A fitted model's guesses for known or invented materials

Formula	Theory	Remark	Conduction offset (film less substrate) [eV]
C2/m Al2O3(100) on I-42d CuInSe2(110)	ML-r2SCAN+rVV10 with HSE06 band edges	-	3.19
Fm-3m Xe(111) on I-4 BAsO4(100)	ML-r2SCAN+rVV10 with HSE06 band edges	-	3.61
Pm-3m BaSnO3(100) on R-3m UO2F2(0001)	ML-r2SCAN+rVV10 with HSE06 band edges	-	0.81
film of rock-salt NaI (100) on cubic La2Hf2O7 (110)	ML-r2SCAN+rVV10 with HSE06 band edges	-	-0.30
film of wolframite InNbO4 (010) on palmierite-type Ba3V2O8 (0001)	ML-r2SCAN+rVV10 with HSE06 band edges	-	-0.54
film of tetragonal MnO2 (101) on α-SrBr2 (001)	ML-r2SCAN+rVV10 with HSE06 band edges	-	-3.79
Fm-3m TmN(100) on P42/mnm SnO2(110), fit 2	ML-r2SCAN+rVV10 with HSE06 band edges	4f levels left out	1.27
film of SiO2 (101) [P41212] on cubic CaTe (100), fit 2	ML-r2SCAN+rVV10 with HSE06 band edges	-	1.56
film of tetragonal Bi2O2Te (101) on cubic Si (110)	ML-r2SCAN+rVV10 with HSE06 band edges	-	-0.94
film of cubic Xe (111) on monoclinic Ta2O5 (100)	ML-r2SCAN+rVV10 with HSE06 band edges	-	3.11
film of trigonal BeF2 (10-10) on spinel ZnCr2O4 (110), fit 2	ML-r2SCAN+rVV10 with HSE06 band edges	-	2.31
film of trigonal BaMg2P2 (0001) on rhombohedral MgAl2Se4 (0001)	ML-r2SCAN+rVV10 with HSE06 band edges	-	1.10